Approximate values from a learned model for real and hypothetical materials (not calculations)

Ba3Sr3B2N6 [P4/mmm] was studied in ML-r2SCAN, where its effective mass of a hole (m*h) equals 1.04 m0. The (100) surface of K4CdO3 [Imm2] was studied in ML-r2SCAN+rVV10, where its E_vac − E_VBM equals 2.17 eV. Within ML-r2SCAN, HfV4Ru5 [P4/mmm] is found to have a bare plasma frequency ωpl of 3.95 eV. ordered Na0.5K0.5InSb4 [Pmn21] was studied in ML-r2SCAN+rVV10, where its average LTC at 300 K excluding isotope scattering, from r2SCAN Boltzmann transport calculations equals 0.80 W m⁻¹ K⁻¹. the interface of Hg0.4375Cd0.5625S0.8125Te0.1875 with In0.875Al0.125As0.1875P0.8125, coherently strained to (001)-oriented GaSb was studied in ML-HSE06 + spin-orbit coupling (remark: this method failed a lab check), where its valence-band offset (Hg0.4375Cd0.5625S0.8125Te0.1875 minus In0.875Al0.125As0.1875P0.8125) equals -0.26 eV. the Zr (0001)/Ba3P14 (011) interface was studied in ML-r2SCAN+rVV10 with HSE06 band edges (remark: this method failed a lab check), where its electron barrier height equals 1.06 eV. the interface of PbZr0.75Hf0.25O3 with BaZrO3, coherently strained to (001)-oriented LaInO3 was studied in an ML model of a dielectric-dependent hybrid + spin-orbit coupling (remark: this method failed a lab check), where its conduction-band offset (BaZrO3 minus PbZr0.75Hf0.25O3) equals 0.80 eV. the (011) SnGe2O3 surface [P21212] was studied in ML-r2SCAN+rVV10, where its E_vac − E_VBM equals 5.15 eV. the (210) Ba3SrNi surface [Pm-3m] was studied in ML-r2SCAN+rVV10, where its workfunction equals 2.43 eV. Within ML-r2SCAN+rVV10, Au (111)/WC-terminated ζ-Fe2N-structured W2C (110) (remark: this method failed a lab check) is found to have a separation work of 2.93 J m-2. Within ML-r2SCAN+rVV10 with HSE06 band edges, the TiN (100)/Pb2OClF (010) interface (remark: this method failed a lab check) is found to have an electron barrier height of -0.18 eV. the TiN (100)/ThO2 (111) interface was studied in ML-r2SCAN+rVV10 with HSE06 band edges (remark: this method failed a lab check), where its electron barrier height equals 1.50 eV.